Ga0.25In0.75P/Ge heterostructure, strained to GaAs (110); ML-HSE06 with spin–orbit coupling (remark: this method failed a lab check); valence band offset E_v(In0.75Ga0.25P) − E_v(Ge) -0.9 eV
In0.25Al0.75As0.125Sb0.875/AlSb0.75As0.25 heterostructure, strained to In0.125Al0.875Sb (001); ML-HSE06 with spin–orbit coupling (remark: this method failed a lab check); valence band offset E_v(In0.25Al0.75As0.125Sb0.875) − E_v(AlAs0.25Sb0.75) 0.1 eV
InP0.0625As0.9375/In0.375Al0.625As0.875Sb0.125 heterostructure, strained to InP (001); ML-HSE06 with spin–orbit coupling (remark: this method failed a lab check); valence band offset E_v(InAs0.9375P0.0625) − E_v(In0.375Al0.625As0.875Sb0.125) 0.2 eV
InAs/In0.0625Al0.25Ga0.6875Sb heterostructure, strained to In0.125Al0.875Sb (001); ML-HSE06 with spin–orbit coupling (remark: this method failed a lab check); valence band offset E_v(InAs) − E_v(In0.0625Al0.25Ga0.6875Sb) -0.4 eV
InP0.8125As0.1875/In0.375Al0.1875Ga0.4375As heterostructure, strained to InP (001); ML-HSE06 with spin–orbit coupling (remark: this method failed a lab check); valence band offset E_v(InAs0.1875P0.8125) − E_v(In0.375Al0.1875Ga0.4375As) -0.3 eV
Al0.0625Ga0.9375As0.4375P0.5625/Ga0.8125Al0.1875As heterostructure, strained to GaAs (110); ML-HSE06 with spin–orbit coupling (remark: this method failed a lab check); valence band offset E_v(Al0.0625Ga0.9375As0.4375P0.5625) − E_v(Al0.1875Ga0.8125As) -0.1 eV
Al0.0625Ga0.9375As0.1875Sb0.8125/In0.375Al0.625As0.5625Sb0.4375 heterostructure, strained to InP (001); ML-HSE06 with spin–orbit coupling (remark: this method failed a lab check); valence band offset E_v(Al0.0625Ga0.9375As0.1875Sb0.8125) − E_v(In0.375Al0.625As0.5625Sb0.4375) 0.5 eV
ZnSe/Mg0.5625Zn0.4375S heterostructure, strained to ZnTe (001); ML-HSE06 with spin–orbit coupling (remark: this method failed a lab check); valence band offset E_v(ZnSe) − E_v(Zn0.4375Mg0.5625S) 0.9 eV
Al0.875In0.125As/Al0.25In0.75P heterostructure, strained to GaAs (001); ML-HSE06 with spin–orbit coupling (remark: this method failed a lab check); valence band offset E_v(In0.125Al0.875As) − E_v(In0.75Al0.25P) 0.1 eV
Zn0.1875Mg0.8125S/MgS on AlAs0.6875P0.3125(001); ML-HSE06 with spin–orbit coupling (remark: this method failed a lab check); valence band offset E_v(Zn0.1875Mg0.8125S) − E_v(MgS) 0.2 eV
In0.125Al0.1875Ga0.6875As/Zn0.125Mg0.875S0.625Te0.375 heterostructure, strained to GaAs (001); ML-HSE06 with spin–orbit coupling (remark: this method failed a lab check); valence band offset E_v(In0.125Al0.1875Ga0.6875As) − E_v(Zn0.125Mg0.875S0.625Te0.375) 0.7 eV
In0.875Al0.125P/In0.0625Ga0.9375As0.875P0.125 on GaAs(001); ML-HSE06 with spin–orbit coupling (remark: this method failed a lab check); valence band offset E_v(In0.875Al0.125P) − E_v(In0.0625Ga0.9375As0.875P0.125) -0.4 eV